glassy Te-Ge-Sb (41 at.% Ge and 9 at.% Sb, balance Te)
functional: ML-r2SCAN+D3
remark: a learned potential made the glass
estimated E$_{g}$ excluding tail states: 0.95 eV

(110)-oriented orthorhombic CrSeBr surface (space group Pmmn, No. 59)
functional: ML-r2SCAN+rVV10
ionization energy: 6.02 eV

monoclinic C$_{8}$H$_{10}$N$_{2}$ (space group P2$_{1}$/c, No. 14), tin replacing hydrogen (SnH)
functional: ML-HSE
remark: further charges may be stable
E(+/0) - E$_{VBM}$: 1.74 eV

cubic Ba$_{2}$Ge$_{2}$BiP$_{2}$Pd$_{10}$ (space group P23, No. 195)
functional: ML-r²SCAN
ΔH$_{f}$: -0.64 eV atom⁻¹

InGaAs (In content 25%)–Al$_{0.1875}$Ga$_{0.8125}$As$_{0.75}$P$_{0.25}$ heterointerface, coherently strained to (001)-oriented GaAs
functional: ML-HSE06 + SOC
remark: this method failed a lab check
barrier height for electrons going from In$_{0.25}$Ga$_{0.75}$As to Al$_{0.1875}$Ga$_{0.8125}$As$_{0.75}$P$_{0.25}$: 0.50 eV

cubic LiHfPtTl (space group F$\bar{4}$3m, No. 216), iron replacing lithium (FeLi), growth conditions giving the lowest defect formation energy
functional: ML-r2SCAN with HSE06 band edges
remark: further charges may be stable
defect formation energy E^f for a mid-gap Fermi level: 1.39 eV

monoclinic CaPt$_{5}$Si$_{12}$ (space group C2/m, No. 12)
functional: ML-r²SCAN
plasma frequency: 2.63 eV

a-SiO$_{2}$/a-HfO$_{2}$ heterostructure with a ternary oxide interlayer of 75 cation% V and 25 cation% Pm
functional: ML-r²SCAN
remark: a learned potential made the glass; this method failed a lab check; the HfO2 is largely crystalline
ΔV$_{th}$: -0.276 V

tetragonal NaSrTiTaN$_{4}$ (space group P4/nmm, No. 129)
functional: ML-GW (G0W0 from r2SCAN)
estimated energy gap: 1.66 eV

orthorhombic CaCoGa$_{4}$ (space group Pmma, No. 51)
functional: ML-r²SCAN
estimated energy gap: 0.00 eV

Fm-3m Ag(100) on P4/mbm Ta3B2(111), fit 3
functional: ML-r2SCAN+rVV10
remark: this method failed a lab check
work of separation per unit area: 2.93 J/m2

ScF$_{3}$(100) on a cubic GeTe(100) substrate, lattice match 2
functional: ML-r2SCAN+rVV10 with HSE06 band edges
barrier height for holes going from ScF$_{3}$ to GeTe: -7.01 eV

cubic ScFe (space group Pm$\bar{3}$m, No. 221)
functional: ML-r²SCAN
K$_{0}$: 79 GPa

monoclinic V$_{2}$O$_{5}$ (space group P2$_{1}$/m, No. 11), chlorine replacing oxygen (Cl$_{O}$)
functional: ML-HSE
remark: further charges may be stable
E(+/0) - E$_{VBM}$: 2.13 eV

(001)-oriented tetragonal Li$_{2}$AuY$_{2}$ surface (space group I4$_{1}$/amd, No. 141)
functional: ML-r²SCAN
work function φ: 2.93 eV

rhombohedral MgCdO$_{2}$ (space group R3m, No. 160)
functional: ML-r²SCAN
hole effective mass: 1.97 m0